formula & space group & method & shear modulus μ [GPa] \\
\hline
LaAg2GeSi & I4mm & ML-r2SCAN meta-GGA & 54 \\
Ta$_{2}$RhAl$_{3}$ & P6$_{3}$/mmc, No. 194 & ML-r2SCAN meta-GGA & 116 \\
MnC6H2O4Br2·2H2O & P-1 & ML-r2SCAN+rVV10 & 10 \\
Ti2Ta3Co4AgGe5 & Pnma & ML-r2SCAN meta-GGA & 91 \\